Estimated by a model fitted to DFT

Compound, Functional, W_sep [J/m2]
TiAl3(001) on top of TaAs2(20-1), ML-r²SCAN+rVV10, 2.9
hexagonal La(0001) on top of Sb2Te(0001), ML-r²SCAN+rVV10, 2